Machine-learning estimates, not calculations

With surrogate HSE06, we obtain for one B atom in place of a host Ga atom directly beside a single Ge atom replacing Ga in cubic GaP a Fermi-level-dependent binding energy at the conduction band's bottom of -0.01 eV.
With ML-HSE06, we obtain for the nearest-neighbour pair of Li at a site normally held by Zr and Al substituting for Si in ZrSiO4 in I41/amd an energy lowering upon pairing, Al_Si(0) + Li_Zr(0) → Al_Si–Li_Zr(0) of 0.94 eV.
Calculations on a nearest-neighbor pair of an extra, interstitial O atom and F replacing an O atom in monoclinic ZrO2 with ML-HSE06 yield a binding energy of the neutral pair of 2.69 eV.
Calculations on In on B's site next to interstitial O in h-BN with ML-estimated HSE06 yield a binding energy evaluated at mid-gap of 0.71 eV.
Calculations on one Ga atom in place of a host Si atom paired with the Te_O substitutional defect at nearest-neighbour distance in alpha-quartz SiO2 in P3221 with estimated HSE06 yield a binding energy in the neutral charge state of 2.79 eV.
Calculations on an interstitial Li atom paired with Ta at a site normally held by Ga at nearest-neighbour distance in wurtzite GaN with ML-predicted HSE06 yield an energy lowering upon pairing, Ta_Ga(+2) + Li_i(+1) → Ta_Ga–Li_i(+3) of -0.83 eV.
With estimated HSE06, we obtain for a complex of Se occupying one Ge site and the Cr_i defect at nearest-neighbour separation in SiGe, ordered as zinc blende (the real alloy is random) a binding energy, neutral complex from neutral partners of 0.94 eV.
With ML-estimated HSE06, we obtain for Na on the In sublattice and B substituting for In on neighbouring sites in bixbyite In2O3 a binding energy (Fermi level at mid-gap) of 0.64 eV.
Calculations on the Be_Hf-Ca_Zr pair in HfZrO4 in Pc (an ordered alloy) with estimated HSE06 yield a binding energy of the neutral pair of 1.78 eV.
Calculations on a nearest-neighbor pair of a N atom occupying a C site and a Cl_C substitution in C in Fd-3m with ML-HSE06 yield a fixed-charge binding energy for Cl_C(0) + N_C(-1) → Cl_C–N_C(-1) of 4.03 eV.
With ML-HSE06, we obtain for beryllium on the hafnium site next to an iron interstitial in HfSiO4 in I41/amd a binding energy with the Fermi level at the conduction band's bottom of -0.36 eV.
Calculations on one H atom in an interstitial position with the Co interstitial as its nearest neighbour in β-Ga2O3 with ML-estimated HSE06 yield a binding energy (positive if they attract) (Co_i(+1) + H_i(+1) + 2 e⁻ → Co_i–H_i(0)) of -0.01 eV.
With ML-estimated HSE06, we obtain for the nearest-neighbour configuration of N at an interstitial site and Ga occupying one Al site in zinc-blende AlAs in F-43m a binding energy associated with Ga_Al(0) + N_i(+1) → Ga_Al–N_i(+1) of 0.12 eV.
With ML-HSE06, we obtain for a nearest-neighbor pair of a Se_S substitution and substitutional scandium on the molybdenum sublattice in 2H-MoS2 a E_B (neutral) of 0.02 eV.
Calculations on a complex of Cu at a Hf site and a V_Hf vacancy in monoclinic HfO2 with ML-HSE06 yield a defect-pair binding energy for Cu_Hf(-2) + v_Hf(-4) → Cu_Hf–v_Hf(-6) of -0.69 eV.
With estimated HSE06, we obtain for Pt on C's site next to a vacancy of Si in 4H-SiC a binding energy (attraction positive) for Pt_C(+3) + v_Si(0) → Pt_C–v_Si(+3) of 5.64 eV.
Calculations on Si on N's site next to a vacancy of N in wurtzite AlN with ML-estimated HSE06 yield an equilibrium binding energy at the valence band's top of -2.48 eV.
Calculations on the first-neighbour pair formed by Mg occupying one Ge site and Be substituting for Ge in rutile GeO2 with ML-predicted HSE06 yield a neutral binding energy of 1.41 eV.
Calculations on the Cl-on-O substitution and Na substituting for La on neighbouring sites in hexagonal La2O3 in P-3m1 with surrogate HSE06 yield a binding energy (positive if they attract) (Cl_O(+3) + Na_La(0) → Cl_O–Na_La(+3)) of 1.31 eV.
With ML-HSE06, we obtain for a nearest-neighbor pair of a Li interstitial and a Ga atom occupying a Ca site in CaF2 in Fm-3m a E_B (neutral) of 3.15 eV.
With ML-estimated HSE06, we obtain for a single Hf atom replacing Al immediately neighbouring Cr at an interstitial site in corundum (Al2O3) a pair binding energy (Hf_Al(-1) + Cr_i(0) → Hf_Al–Cr_i(-1)) of 1.85 eV.
Calculations on the Se_P-K_i pair in zinc-blende InP in F-43m with surrogate HSE06 yield a charge-neutral pair binding energy of -0.37 eV.
With estimated HSE06, we obtain for one Zn atom in place of a host Y atom immediately neighbouring one Zn atom in place of a host Y atom in bixbyite Y2O3 a fixed-charge binding energy (q = -2) of 0.08 eV.
With estimated HSE06, we obtain for N on As's site next to Zr on Ga's site in zinc-blende GaAs a binding energy (positive if they attract) (between neutral defects) of 0.43 eV.